Machine-learning estimates, not calculations

Compound; Space group; Case; Method; Result
diamond (C); -; substitutional silver dopant complexed with an interstitial hydrogen atom; ML-predicted HSE06; binding energy E_b (positive = bound) for E_F at the VBM 1.92 eV
fluorite CaF₂; -; silicon atom occupying a calcium lattice site complexed with an interstitial oxygen atom; estimated HSE06; binding energy E_b (positive = bound) for (Si_Ca-Oᵢ)⁻⁴ formed from Si_Ca⁻² + Oᵢ⁻² -0.42 eV
antiferrodistortive SrTiO₃; -; tungsten atom occupying a titanium lattice site complexed with a zirconium atom occupying a titanium lattice site; ML-predicted HSE06; binding energy E_b (positive = bound) for neutral defects -0.1 eV
wurtzite GaN; P63mc; Mg on Ga's site next to P on Ga's site; ML-estimated HSE06; binding energy E_b (positive = bound) for neutral defects 3.77 eV
m-ZrO₂; -; barium atom occupying a zirconium lattice site complexed with an yttrium atom occupying a zirconium lattice site; estimated HSE06; binding energy E_b (positive = bound) for neutral defects 0.66 eV
Cu₂O; Pn3̄m; carbon atom occupying an oxygen lattice site complexed with a tellurium atom occupying an oxygen lattice site; ML-estimated HSE06; binding energy E_b (positive = bound) for E_F at midgap 0.7 eV
m-HfO₂; -; lutetium atom occupying a hafnium lattice site complexed with an interstitial cobalt atom; ML-HSE06; binding energy E_b (positive = bound) for (Lu_Hf-Coᵢ)⁻¹ formed from Lu_Hf⁻¹ + Coᵢ⁰ 0.21 eV
bixbyite In₂O₃; -; fluorine atom occupying an oxygen lattice site complexed with a sulfur atom occupying an oxygen lattice site; surrogate HSE06; binding energy E_b (positive = bound) for neutral defects 0.17 eV
anatase (TiO₂); -; gallium atom occupying a titanium lattice site complexed with an interstitial cobalt atom; estimated HSE06; binding energy E_b (positive = bound) for Fermi level at the host's own trapped hole's level 0.34 eV
InGaZnO₄; P2/m; calcium atom occupying an indium lattice site complexed with a lanthanum atom occupying an indium lattice site, modeled as an ordered alloy; surrogate HSE06; binding energy E_b (positive = bound) for (Ca_In-La_In)⁰ formed from Ca_In⁰ + La_In⁰ 0.21 eV
diamond-cubic Ge; Fd3̄m; substitutional phosphorus dopant complexed with a substitutional zinc dopant; surrogate HSE06; binding energy E_b (positive = bound) for E_F at the CBM 0.9 eV
θ-Al₂O₃; C2/m; missing oxygen atom complexed with an interstitial sodium atom; ML-predicted HSE06; binding energy E_b (positive = bound) for E_F at the VBM -0.77 eV